The (201) surface of InAg3P8F48 (P-4m2) (from the bulk band edges) was studied in ML-r2SCAN+rVV10, where its valence band maximum below the vacuum level equals 9.35 eV.

Within ML-r2SCAN with HSE06 band edges, YCu5 on Ge(110) (remark: this method failed a lab check) is found to have a barrier height Φ<sub>Bn</sub> of 0.45 eV.